Within ML-r2SCAN, a neutral Cu vacancy in Cu2WTe4 [I-42m] (Cu-rich) is found to have an E_form of 1.1 eV.